Throughout this document, values are a machine-learned model's estimates of what the named functional would produce, not calculations or measurements. Some random noise has been added.

Modelling the Al(111)/molybdenum disilicide-type MoSi2(001) stack with Cl at an areal density of 11.0 nm^-2 between the layers (remark: not checked against measurements) with estimated r2SCAN, one finds that the separation energy per unit area (after relaxation, impurity kept on the side that minimizes the energy) is about 0.1 J/m².
Density functional theory with estimated r2SCAN+rVV10 puts the work of separation (relaxed separated slabs minus the joined interface, per unit area, with the impurity on its preferred side) for an interface holding B at a coverage of 0.43 ML between NiAl(110) and Sc-ended aluminium diboride-type ScB2(11-21) (remark: this method has passed no lab check, and failed one on pairs that react) at 3.1 J/m².
Density functional theory with estimated r2SCAN+rVV10 puts the work of adhesion (energy per area to part the interface into relaxed surfaces, leaving the impurity where the energy is lower) for In(101) on TiSi2(010) (C54 structure) with 0.56 ML of B trapped beneath the film (remark: this method has passed no lab check, and failed one on pairs that react) at about 1.4 J/m².
Property: work of adhesion (energy per area to part the interface into relaxed surfaces, leaving the impurity where the energy is lower); system: a film of Ni(111) on VN(110) (rock salt structure) with 3.4e14 atoms/cm² of B at the interface (remark: this method has passed no lab check, and failed one on pairs that react); estimated r2SCAN+rVV10 value: about 4.1 J/m².
This section concerns Co(0001)/Ta-ended TaN(10-11) (tungsten carbide structure) with 12.7 atoms/nm² of H between film and substrate (remark: not checked against measurements), whose relaxed work of separation in estimated r2SCAN is 3.1 J/m2.
The value we adopt for the estimated r2SCAN+rVV10 relaxed film-substrate work of separation of the Pd(111)/Hf-ended SrHfO3(101) (orthorhombic perovskite structure) interface with 1.4e15 F atoms per square centimetre (remark: this method failed a lab check: a work of adhesion's change between two substrates) is 1.86 J/m2.
Modelling Pt(001)/lithium niobate-type LiNbO3(11-20) with Si at 12.2 atoms per nm² between film and substrate (remark: this method failed a lab check: a work of adhesion's change between two substrates) with estimated r2SCAN+rVV10, one finds that the relaxed adhesion energy (work per area to split the interface, minimized over which surface keeps the impurity) is about 1.6 J/m2.
Turning to an overlayer of Mo(110) on V-ended A15-type V3Si(001) with N impurities at 1.1e15 cm⁻² at the buried interface (remark: this method has passed no lab check, and failed one on pairs that react), the estimated r2SCAN+rVV10 work of adhesion (energy per area to part the interface into relaxed surfaces, leaving the impurity where the energy is lower) amounts to 3.6 J/m2.
The entry for Ag(111) on TaN-ended Ta2N(-12-11) (ε-Fe2N structure) with 0.60 ML of Cl where the two meet (remark: not checked against measurements) records the estimated r2SCAN relaxed separation work as 0.0 J/m2.
At the estimated r2SCAN level, the relaxed work of separation for the Rh(001)/Ti2N(111) (anti-rutile structure) boundary decorated with N at an areal density of 8.6 nm^-2 (remark: not checked against measurements) is 2.0 J/m².
We report the estimated r2SCAN relaxed work of adhesion for Ag(001) in contact with C40-type NbSi2(11-21) across an interface containing B at 0.87 monolayer coverage (remark: not checked against measurements) as about 1.3 J/m2.
Estimated work of separation (relaxed separated slabs minus the joined interface, per unit area, with the impurity on its preferred side) for Ta(110) on M′-fergusonite-type YTaO4(010) with 6.5 atoms/nm² of H where the two meet (remark: this method failed a lab check: a work of adhesion's change between two substrates) (estimated r2SCAN+rVV10): 1.1 J/m2.
